Surrogate-model predictions

Formula	Functional	Remark	Ideal work of separation [J/m2]
orthorhombic SnS(100) on top of rhombohedral KErS₂(0001)	estimated r2SCAN+rVV10	-	0.27
hexagonal MoN(101̄0) on top of tetragonal Ba₂SnO₄(001)	estimated r2SCAN+rVV10	this method failed a lab check: work of separation	0.83
P63/mmc CuAlO2(10-10) on P4/nmm WO3(001)	estimated r2SCAN+rVV10	-	0.46
Pm-3m YbIn(110) on P63/mmc Ta2AlC(0001)	estimated r2SCAN+rVV10	-	3.32
Pnma CaH2(001) on P-3m1 La2O3(01-11)	estimated r2SCAN+rVV10	-	0.89
bcc Nb(111) on top of monoclinic LaNbO₄(221̄)	estimated r2SCAN+rVV10	this method failed a lab check: work of separation	2.03
tetragonal Mo₅Si₃(101) on top of rhombohedral RbHoO₂(0001)	estimated r2SCAN+rVV10	this method failed a lab check: work of separation	0.46
I-43d Y2C3(100) on P-4m2 AlGaAs2(112) [zincblende (110)]	estimated r2SCAN+rVV10	this method failed a lab check: work of separation	1.41
Ca(111)–ReB₂(101̄0) (rhenium diboride type) interface	estimated r2SCAN+rVV10	this method has passed no lab check, and failed one on pairs that react	2.9
tetragonal Hf₃Ge₂(111) on top of MAX-phase Ti₂AlN(0001)	estimated r2SCAN+rVV10	-	3.98
α-Ta(111) on top of trigonal Ti₃O(0001)	estimated r2SCAN+rVV10	-	4.41
α-Ta(110) on top of hexagonal GaN(112̄0)	estimated r2SCAN+rVV10	this method failed a lab check: work of separation	3.22
orthorhombic IrGe(001) on top of orthorhombic PtGe(011)	estimated r2SCAN+rVV10	-	3.09
cubic PtAl(110) on top of rhombohedral Ni₃C(011̄2)	estimated r2SCAN+rVV10	-	3.73
monoclinic Pt₃Si(101̄) on top of α-W(100)	estimated r2SCAN+rVV10	-	5.18
cubic LaRu₂(111) on top of cubic RbBr(110)	estimated r2SCAN+rVV10	this method failed a lab check: work of separation	0.55
rhombohedral Sr₂NBr(0001) on top of rhombohedral CrGeTe₃(0001)	estimated r2SCAN+rVV10	-	0.19
cubic Mo₃Ga(100) on top of rhombohedral InF₃(101̄4)	estimated r2SCAN+rVV10	this method failed a lab check: work of separation	2.09
body-centered tetragonal In(101) on top of orthorhombic Mg₂SiO₄(100)	estimated r2SCAN+rVV10	this method failed a lab check: work of separation	0.65
monoclinic Sr₂Ru₃O₁₀(100) on top of fcc Pt(100)	estimated r2SCAN+rVV10	-	1.55
rhombohedral Ni₃S₂(101̄1) on top of hexagonal MoSe₂(0001)	estimated r2SCAN+rVV10	this method failed a lab check: work of separation	0.48
cubic Laves phase NdPt₂(100) on top of cubic Ir(111)	estimated r2SCAN+rVV10	-	3.83
hexagonal Ni₃N(0001) on top of orthorhombic PtF₄(010)	estimated r2SCAN+rVV10	this method failed a lab check: work of separation	3.08
P63/mmc Pm(0001) on I4/mcm Ta2Ni(110)	estimated r2SCAN+rVV10	-	3.6